# A fitted model's guesses (not simulated directly)

ML-r2SCAN gives an amorphous SiO2/HfO2 gate stack with 75% V–25% In oxide dipole layer (remark: a learned potential made the glass; this method failed a lab check; the HfO2 is largely crystalline) a V_t shift of -0.179 V.
ML-r2SCAN gives an amorphous SiO2/HfO2 gate stack with 50% Ce–50% Po oxide dipole layer (remark: a learned potential made the glass; this method failed a lab check; the HfO2 is largely crystalline) a V_t shift of -0.709 V.
ML-r2SCAN predicts that amorphous SiO2/HfO2 with a dipole layer of Rb oxide (10.9×10¹⁴ cations/cm²) (remark: a learned potential made the glass; this method failed a lab check; the HfO2 is largely crystalline) has a V_t shift of -2.192 V.
ML-r2SCAN gives an amorphous SiO2/HfO2 gate stack with 75% Zr–25% La oxide dipole layer (remark: a learned potential made the glass; this method failed a lab check; the HfO2 is largely crystalline) a V_t shift of -0.257 V.
ML-r2SCAN gives amorphous SiO2/HfO2 with an oxide layer of 75% Nd and 25% Be (remark: a learned potential made the glass; this method failed a lab check; the HfO2 is largely crystalline) a V_t shift of -0.463 V.
ML-r2SCAN predicts that amorphous SiO2/HfO2 with an oxide layer of 75% Ta and 25% Mo (remark: a learned potential made the glass; this method failed a lab check; the HfO2 is largely crystalline) has a V_t shift of -0.286 V.
ML-r2SCAN predicts that an amorphous SiO2–HfO2 dielectric stack whose Sr–Tl–O interlayer contains 10.9×10¹⁴ cations per square centimetre (50% Sr and 50% Tl) (remark: a learned potential made the glass; this method failed a lab check; the HfO2 is largely crystalline) has a V_t shift of -1.177 V.
ML-r2SCAN gives an amorphous SiO2/HfO2 gate stack with 75% Lu–25% C oxide dipole layer (remark: a learned potential made the glass; this method failed a lab check; the HfO2 is largely crystalline) a V_t shift of -0.279 V.
ML-r2SCAN predicts that an amorphous SiO2/HfO2 gate stack with 50% B–50% Ca oxide dipole layer (remark: a learned potential made the glass; this method failed a lab check; the HfO2 is largely crystalline) has a V_t shift of -0.605 V.
ML-r2SCAN gives amorphous SiO2/HfO2 with an oxide layer of 50% Pb and 50% Tm (remark: a learned potential made the glass; this method failed a lab check; the HfO2 is largely crystalline) a V_t shift of -0.614 V.
ML-r2SCAN predicts that an amorphous SiO2/HfO2 gate stack with ScO_x dipole layer (remark: a learned potential made the glass; this method failed a lab check; the HfO2 is largely crystalline) has a V_t shift of -0.118 V.
ML-r2SCAN gives amorphous SiO2/HfO2 with an oxide layer of 50% Rb and 50% Lu (remark: a learned potential made the glass; this method failed a lab check; the HfO2 is largely crystalline) a V_t shift of -1.144 V.
ML-r2SCAN predicts that an amorphous SiO2/HfO2 gate stack with 75% Gd–25% Ba oxide dipole layer (remark: a learned potential made the glass; this method failed a lab check; the HfO2 is largely crystalline) has a V_t shift of -0.748 V.
ML-r2SCAN predicts that amorphous SiO2/HfO2 with an oxide layer of 75% Ho and 25% Ce (remark: a learned potential made the glass; this method failed a lab check; the HfO2 is largely crystalline) has a V_t shift of -0.411 V.
ML-r2SCAN gives an amorphous SiO2/HfO2 gate stack with 75% Lu–25% B oxide dipole layer (remark: a learned potential made the glass; this method failed a lab check; the HfO2 is largely crystalline) a V_t shift of -0.204 V.
ML-r2SCAN predicts that an amorphous SiO2/HfO2 gate stack with 50% Sc–50% Zr oxide dipole layer (remark: a learned potential made the glass; this method failed a lab check; the HfO2 is largely crystalline) has a V_t shift of -0.088 V.